{"formula": "amorphous Ta77H23 at 2.329 g/cm³", "xc": "ML-r²SCAN+rVV10", "remark": "a learned potential made the glass", "formation energy [eV atom⁻¹]": 0.2}
{"formula": "amorphous Si55La18Mg16Al11 oxide", "xc": "ML-r2SCAN", "remark": "a learned potential made the glass", "formation energy [eV atom⁻¹]": -3.1}
{"formula": "PdGeS3", "sg": "Pmma, No. 51", "case": "samarium incorporated on the palladium sublattice", "xc": "ML-HSE06", "remark": "further charges may be stable; 4f levels left out", "(0/−1) level relative to the valence band maximum [eV]": 1.7}
{"formula": "Sr2Pd6As3", "sg": "P-62m, No. 189", "xc": "ML-r2SCAN", "plasma energy ħω_p [eV]": 2.8}